Calculated results with some random noise added

compound  case  functional  remark  binding energy (Fermi level at the host's own trapped hole's level, positive = bound) [eV]
monoclinic HfO2  Ca–Ta complex (Ca_Hf–Ta_Hf)  approximate HSE06  the host may rearrange around Ca_Hf–Ta_Hf(+1); the host may rearrange around Ca_Hf(0)  -0.26